According to ML-r2SCAN+rVV10, the (100) surface plane of Li1 Se2 Y1 (Fd3̄m) has an E_vac − E_VBM of 5.38 eV. According to ML-r2SCAN+U, Co1 K3 O4 (Imm2) has a hole effective mass of 10.2 mₑ. At the ML-r2SCAN level, B3 N4 Nd1 (P6̄2c) shows an ε_inf of 5.38. According to ML-r2SCAN, Ni3Te3O (R-3) has a formation enthalpy of -0.28 eV per atom. At the ML-r2SCAN+U+rVV10 level, the (10-14) surface of Ba2CuTe2Cl (R-3m) shows an E_vac − E_VBM of 4.16 eV. At the ML-r2SCAN with HSE06's shift level, amorphous As32Ag68 (remark: a learned potential made the glass; this method failed a lab check) shows a predicted Tauc band gap of 1.21 eV. According to ML-r2SCAN+rVV10, Ba(110) on AlF3(01−12) (rhombohedral trifluoride structure) (remark: this method failed a lab check) has a work of separation W_sep of 1.14 J m⁻². At the ML-r2SCAN, quasi-harmonic to first order level, Gd1 O8 Se2 V1 (P2₁/m) shows a r²SCAN orientation-averaged coefficient of linear thermal expansion at room temperature of 12.3 ppm/K. According to ML-r2SCAN+U, ScLa2WO6 (R-3) has an effective mass of electrons of 2.10 mₑ. According to ML-r2SCAN, a neutral selenium vacancy in Pt3 Rb2 Se4 (Fddd) (Se-rich regime) has a formation enthalpy of 2.53 eV. At the ML-r2SCAN+rVV10 level, amorphous Fe88Zr12 oxide (remark: a learned potential made the glass) shows an energy of formation ΔE_f of -2.28 eV per atom. According to ML-r2SCAN, K1 O8 Te2 Tl1 (Fddd) has a static relative permittivity of 9.8. At the ML-r2SCAN+U level, the (101) surface plane of O2 Sn1 (P4₂/mnm) shows an E_vac − E_VBM of 7.60 eV. At the ML-r2SCAN+rVV10 level, double-layer V₂Te₃ (remark: this method failed a lab check) shows an ideal work of separation of 0.343 J m⁻². According to ML-HSE06, a lithium atom occupying a germanium lattice site in Ge1 Hf1 O4 (P2₁3) (remark: further charges may be stable) has a transition level ε(+/0) measured from the VBM of 1.45 eV. According to ML-r2SCAN, barite-type CsClO₄ has an average linear thermal expansivity at room temperature of 31.0 ppm/K. According to an ML model of a dielectric-dependent hybrid + spin-orbit coupling, PbHfO₃/Ba₀.₅Ca₀.₅HfO₃, strained to LSAT (001) (remark: this method failed a lab check) has a band offset CBM(Ba₀.₅Ca₀.₅HfO₃) − CBM(PbHfO₃) of 1.65 eV. According to an ML model of a dielectric-dependent hybrid + spin-orbit coupling, β-In₀.₅Ga₁.₅O₃/β-Al₁.₅In₀.₂₅Y₀.₂₅O₃, strained to β-Ga₂O₃ (010) (remark: this method failed a lab check) has a band offset CBM(β-Al₁.₅In₀.₂₅Y₀.₂₅O₃) − CBM(β-In₀.₅Ga₁.₅O₃) of 1.80 eV. At the ML-r2SCAN level, the (221) surface plane of Pt3 Si1 (Pm3̄m) shows a surface energy of 1.55 J m⁻². According to ML-r2SCAN, the (103) surface plane of B2 Zr1 (I4₁/amd) has a work function Φ of 4.07 eV. At the ML-HSE06 level, a vanadium atom occupying a strontium lattice site in Ba1 O4 Sr3 (Cmmm) (remark: further charges may be stable) shows a transition level ε(+/0) measured from the VBM of 3.23 eV. At the ML-r2SCAN level, Ba5 Pb3 Sb1 (Pm3̄m) shows a bulk modulus B of 26.0 GPa. At the ML-HSE06, on the structure from r2SCANh level, Ag2 Cl1 N1 O6 (R3̄c) shows a high-frequency dielectric constant (HSE06) of 3.10. According to ML-r2SCAN, Ba3Au on amorphous ZrO2 (remark: a learned potential made the glass) has an unrelaxed W_sep of 2.63 J m⁻². At the ML-r2SCAN level, C₁₅H₁₇ClO (P2₁) (temperature: 300) shows an isotopically pure average lattice thermal conductivity at room temperature (r2SCAN, BTE) of 1.29 W/(m K). At the ML-r2SCAN level, Nb₆₆Zr₂₈P₆ glass (remark: a learned potential made the glass) shows an energy of formation ΔE_f of -0.01 eV per atom. At the ML-r2SCAN level, a neutral oxygen vacancy in Bi1 O4 Ru1 (Cmcm) (O-rich regime) shows a formation enthalpy of 2.28 eV. At the ML-r2SCAN+rVV10 level, the (101) surface plane of Al3 In1 Se4 (Pnma) shows an E_vac − E_VBM of 5.38 eV. According to ML-r2SCAN+rVV10, amorphous Hf₀.₇₇Zr₀.₁₄Y₀.₀₉O₀.₈₄N₀.₇₄ (remark: a learned potential made the glass) has an energy of formation ΔE_f of -2.76 eV per atom. According to ML-r2SCAN with HSE06's shift, amorphous Ta88Si12 oxide (remark: a learned potential made the glass; this method failed a lab check) has a predicted Tauc band gap of 4.76 eV. According to ML-r2SCAN+rVV10, a neutral phosphorus vacancy in Ir1 P6 Rh3 Ru2 Te4 Th1 (R3) (P-rich regime) has a formation enthalpy of 1.95 eV. At the ML-HSE06 + spin-orbit coupling level, Hg₀.₆₈₇₅Mg₀.₃₁₂₅S/InAs₀.₅P₀.₅, strained to ZnSe₀.₁₈₇₅Te₀.₈₁₂₅ (110) (remark: this method failed a lab check) shows a band offset VBM(Hg₀.₆₈₇₅Mg₀.₃₁₂₅S) − VBM(InAs₀.₅P₀.₅) of -0.71 eV.